amorphous Si13.9Zr11Ca6.2W5.5O45N18.4 was studied in ML-r2SCAN+rVV10 (remark: a learned potential made the glass), where its formation energy equals -2.57 eV/atom.
Within ML-r2SCAN+rVV10, melt-quenched amorphous Si–As–Te (32 at.% Si, 44 at.% As and 24 at.% Te) (remark: a learned potential made the glass) is found to have a formation energy of 0.07 eV/atom.
Within ML-r2SCAN, amorphous Co70P20B10 (remark: a learned potential made the glass) is found to have a formation energy of -0.13 eV/atom.
melt-quenched amorphous Fe–B–P (52 at.% Fe, 30 at.% B and 18 at.% P) was studied in ML-r2SCAN (remark: a learned potential made the glass), where its formation energy equals -0.04 eV/atom.
melt-quenched amorphous hafnium tungsten oxide (W/(Hf+W) = 0.06) was studied in ML-r2SCAN+rVV10 (remark: a learned potential made the glass), where its formation energy equals -3.60 eV/atom.
melt-quenched amorphous W–Sb–Se (9 at.% W, 38 at.% Sb and 53 at.% Se) was studied in ML-r2SCAN+rVV10 (remark: a learned potential made the glass), where its formation energy equals -0.20 eV/atom.
amorphous Cu37Hf36Si27 oxide was studied in ML-r2SCAN+rVV10 (remark: a learned potential made the glass), where its formation energy equals -2.83 eV/atom.
Within ML-r2SCAN, a-AlW (atomic ratio Al:W = 80:20) (remark: a learned potential made the glass) is found to have a formation energy of 0.10 eV/atom.
Within ML-r2SCAN+rVV10, melt-quenched amorphous Hf–Ag–Te–Se (50 at.% Hf, 13 at.% Ag, 32 at.% Te and 5 at.% Se) (remark: a learned potential made the glass) is found to have a formation energy of -0.46 eV/atom.
Within ML-r2SCAN+rVV10, amorphous W3S46Te51 (remark: a learned potential made the glass) is found to have a formation energy of 0.11 eV/atom.
Within ML-r2SCAN, amorphous W57Si26Zr17 (remark: a learned potential made the glass) is found to have a formation energy of -0.02 eV/atom.
Within ML-r2SCAN+rVV10, melt-quenched amorphous Ta–Ge–Te–Se (19 at.% Ta, 30 at.% Ge, 30 at.% Te and 21 at.% Se) (remark: a learned potential made the glass) is found to have a formation energy of -0.24 eV/atom.